These calculated values have been blurred a little, so none is exact

bixbyite In2O3, Zr_In substitutional defect as a nearest neighbour of W at a site normally held by In | approximate HSE06 | +4/+3 charge-state transition energy above the VBM 2.25 eV